Surrogate-model predictions

Q: What does ML-r2SCAN+rVV10 give for P42/mnm MoO2(001) on I4/mmm Ba2ZrS4(001) (remark: this method failed a lab check: work of separation)?
A: The work of separation is 1.4 J/m².

Q: What does ML-r2SCAN+rVV10 give for I4122 CdAs2(100) on Fm-3m Be2C(111)?
A: The work of separation is 0.57 J/m².

Q: What does ML-r2SCAN+rVV10 give for Fd-3m YIr₂ (100)/Cmcm Pd₃S (001)?
A: The work of separation is 3.67 J/m².

Task: estimate the ML-r2SCAN+rVV10 result for Pnnm CuSe₂ (010)/Pm-3m BaMoO₃ (100).
Answer: work of separation 1.15 J/m²

Q: What does ML-r2SCAN+rVV10 give for R-3m Bi (0001)/P6/mmm CoSn (0001)?
A: The work of separation is 1.4 J/m².

Task: estimate the ML-r2SCAN+rVV10 result for F-43m GaSb(111)A on F-43m InP(111)B.
Answer: work of separation 1.98 J/m²

Task: estimate the ML-r2SCAN+rVV10 result for Fm-3m SnF3(100) on F-43m InP(110).
Answer: work of separation 0.53 J/m²

Q: What does ML-r2SCAN+rVV10 give for I4/mmm TiH₂ (101)/P2₁2₁2₁ Ag₂GeO₃ (010) (remark: this method failed a lab check: work of separation)?
A: The work of separation is 1.86 J/m².

Q: What does ML-r2SCAN+rVV10 give for P6/mmm YCo₅ (10-10)/C2/m Hf₂Te (001)?
A: The work of separation is 2.63 J/m².

Q: What does ML-r2SCAN+rVV10 give for Im-3m W (110)/I4/mmm Nd₂O₂Te (103) (remark: this method failed a lab check: work of separation)?
A: The work of separation is 1.78 J/m².

Q: What does ML-r2SCAN+rVV10 give for Imm2 Cu2GeTe3(101) on P63/mmc BN(0001) (remark: this method failed a lab check: work of separation)?
A: The work of separation is 0.26 J/m².

Task: estimate the ML-r2SCAN+rVV10 result for Fm-3m TiN (100)/I-42d MgGeP₂ (001) (remark: this method failed a lab check: work of separation).
Answer: work of separation 1.13 J/m²